Estimates for ideal, clean interfaces

P4/mmm BaNb4O6(001) on Fm-3m InTe(110)
functional: ML-predicted r2SCAN+rVV10
work of separation: 0.92 J m⁻²